Approximate values from a learned model for real and hypothetical materials (not first-principles results):

Crystal & Symmetry & Method & Result \\
\hline
AgIn$_{2}$PS$_{2}$ & I$\bar{4}$m2, no. 119 & ML-r2SCAN and r2SCAN+rVV10 & ε$_{inf}$ 7.79 \\
beryllium silicate & I$\bar{4}$2d, no. 122 & ML-r2SCANh & ε$_{inf}$ 2.84 \\
KBZrO$_{4}$ & P6$_{3}$, no. 173 & ML-r2SCAN & electronic contribution to the dielectric constant from r2SCAN 3.20 \\
B$_{2}$P$_{2}$H$_{7}$F$_{3}$ & P1, no. 1 & ML-r2SCAN & ε$_{inf}$ 2.29 \\
Y$_{5}$Si$_{3}$O$_{12}$N & P2$_{1}$/m, no. 11 & ML-r2SCAN & electronic contribution to the dielectric constant from r2SCAN 3.57 \\
Ca2Sn2SbP3 & C2 & ML-r2SCAN & electronic contribution to the dielectric constant from r2SCAN 10.2 \\
Nd$_{2}$Ga$_{2}$CuSbTe$_{2}$Se$_{3}$ & P$\bar{1}$, no. 2 & ML-r2SCAN & ε$_{inf}$ 11.6 \\
GaAcSe$_{3}$ & R3m, no. 160 & ML-r2SCAN & electronic contribution to the dielectric constant from r2SCAN 7.36 \\
Ba$_{24}$Sr$_{11}$CaO$_{36}$ & Pmm2, no. 25 & ML-r2SCAN & ε$_{inf}$ 3.73 \\
Ba$_{2}$BiAlS$_{5}$ & Cmc2$_{1}$, no. 36 & ML-HSE06 & ε$_{inf}$ 5.69 \\
Ca$_{5}$Hf$_{3}$Hg$_{4}$O$_{15}$ & P$\bar{1}$, no. 2 & ML-r2SCAN & electronic contribution to the dielectric constant from r2SCAN 4.40 \\
Ba$_{3}$Co$_{3}$Ge$_{2}$SbO$_{14}$ & P321, no. 150 & ML-HSE06 & ε$_{inf}$ 3.64 \\
potassium iron(III) sulfate & P3$_{2}$21, no. 154 & ML-HSE06 & ε$_{inf}$ 2.70 \\
TlBS2 & R-3m & ML-r2SCAN & ε$_{inf}$ 6.48 \\
Cs$_{4}$Rb$_{3}$AuSe$_{4}$O$_{12}$ & P$\bar{3}$m1, no. 164 & ML-r2SCAN & electronic contribution to the dielectric constant from r2SCAN 2.79 \\
V$_{4}$O$_{3}$F$_{9}$ & C2, no. 5 & ML-HSE06 & ε$_{inf}$ 3.64 \\